crystal	symmetry	method	formation energy [eV atom⁻¹]
FrAuThTe3	Cmcm	ML-r2SCAN+rVV10	-1.18
TeSO4	C2, No. 5	ML-HSE06	-0.96
Mo4CuAg7O16	P2/m, No. 10	ML-r2SCAN	-1.27
ReMgSr2N4	P21/m, No. 11	ML-r2SCAN	-0.93